Wherever a method is named below, the value is a machine-learned estimate of what it would give, not a calculation or measurement. Some random noise has been added.

Checked the estimated HSE binding energy (positive if they attract) (between neutral defects) for interstitial O next to interstitial Sc in diamond cubic Si (Fd-3m) and got 1.16 eV.
Estimated r2SCAN+rVV10 puts the work of separation for the interface between Pd(111) and tetragonal zirconia-structured HfO2(101) containing 4.5e14 atoms/cm² of Zr (remark: this method failed a lab check: a work of adhesion's change between two substrates) at 1.9 J/m2.
The estimated r2SCAN+rVV10 prediction for the relaxed adhesion energy (work per area to split the interface, minimized over which surface keeps the impurity) of Co(0001) bonded to Al-terminated Ti2AlC(0001) with Al at a coverage of 1/4 ML in between (remark: this method has passed no lab check, and failed one on pairs that react) is 3.2 J/m2.
Turning to a complex of one vacancy and three Zn and one As on adjoining lattice sites in diamond cubic Si (Fd-3m), the estimated HSE vacancy-dopant cluster binding energy (amount by which the neutral cluster lies below all its isolated neutral parts) amounts to about 6.9 eV.
As for Pd(111) in contact with Zr-terminated ZrB2(0001) across an interface containing S at a coverage of 1/4 ML (remark: not checked against measurements), the relaxed adhesion energy (work per area to split the interface, minimized over which surface keeps the impurity) with estimated r²SCAN comes out at 2.8 J/m2.
Property: complex binding energy (> 0 is attractive) for neutral defects; system: C_As-Ni_B in cubic boron monoarsenide; estimated HSE value: 1.4 eV.
Entry for an interface holding 5.7 N atoms per square nanometre between Pt(001) and LiTaO3(10-10) (remark: this method failed a lab check: a work of adhesion's change between two substrates): estimated r2SCAN+rVV10 relaxed separation energy per unit area = 0.65 J/m2.
In the estimated r²SCAN description of NiAl(110) on rock salt-structured TaN(110) with 0.43 ML of Zr trapped beneath the film (remark: not checked against measurements), the relaxed adhesion energy (work per area to split the interface, minimized over which surface keeps the impurity) is 3.08 J/m2.
The estimated HSE number for the defect-pair binding energy (all species neutral, positive for attraction) of the 1NN complex of an added S atom on top of the layer with the vanadium adatom in ML WSe2 is about 3.0 eV.
